At the ML-r2SCAN with hybrid band edges level, an amorphous Sr0.6La0.4O1.2 gate dielectric on GaN (remark: a learned potential made the glass; this method failed a lab check) shows an electron injection barrier of 1.28 eV.
According to ML-r2SCAN with hybrid band edges, an amorphous Mg0.7Al0.3O1.15 gate dielectric on ML MoS2 (remark: a learned potential made the glass; this method failed a lab check) has an electron injection barrier of 2.98 eV.
According to ML-r2SCAN with hybrid band edges, amorphous HfZnO3 on Ga2AsP (remark: a learned potential made the glass; this method failed a lab check) has an electron injection barrier of 0.76 eV.
According to ML-r2SCAN with hybrid band edges, an amorphous Si0.6Zn0.4O1.6 gate dielectric on ML WS2 (remark: a learned potential made the glass; this method failed a lab check) has an electron injection barrier of 1.48 eV.
At the ML-r2SCAN with hybrid band edges level, an amorphous Lu0.8Hf0.2O1.6 gate dielectric on Si (remark: a learned potential made the glass; this method failed a lab check) shows an electron injection barrier of 1.70 eV.
At the ML-r2SCAN with hybrid band edges level, an amorphous Tb2O3 gate dielectric on InAlAs2 (remark: a learned potential made the glass; this method failed a lab check; 4f levels left out) shows an electron injection barrier of 1.47 eV.
At the ML-r2SCAN with hybrid band edges level, an amorphous Al0.8Si0.2O1.6 gate dielectric on Ge (remark: a learned potential made the glass; this method failed a lab check) shows an electron injection barrier of 3.21 eV.
According to ML-r2SCAN with hybrid band edges, amorphous Ti0.7Nb0.3O2.15 on SiGe3 (remark: a learned potential made the glass; this method failed a lab check) has an electron injection barrier of 0.72 eV.